- ZnCo$_{2}$Se$_{4}$ (Fd$\bar{3}$m), (110) surface plane: ML-r2SCAN+rVV10 IP 5.24 eV
- a-Si$_{0.96}$Sc$_{0.04}$O$_{x}$N$_{y}$ (N/(N+O) = 0.15): ML-DFT (r2SCAN) (remark: a learned potential made the glass) ΔE$_{form}$ -2.60 eV atom⁻¹
- In solute in hcp Co at 400 K: ML-DFT (r2SCAN) free energy of solute segregation to grain boundaries -0.60 eV
- Sc$_{4}$TiAs$_{5}$ (Immm): ML-DFT (r2SCAN) K$_{0}$ 97 GPa